Learned estimates of DFT results for real and hypothetical materials:

Calculations on Y6Mg3Ge2PtO18 (space group P21/c) with ML-DFT (r2SCAN) yield a bulk over shear modulus of 1.92. With ML-DFT (r2SCAN), we obtain for Ag6AuAl2 (space group P-62m, #189) a bulk over shear modulus of 3.45. With ML-DFT (r2SCAN), we obtain for AgAuTe (space group C2/m, #12) a bulk over shear modulus of 2.76. Calculations on Ti6OC4 (space group Cmcm) with ML-DFT (r2SCAN) yield a bulk over shear modulus of 1.43.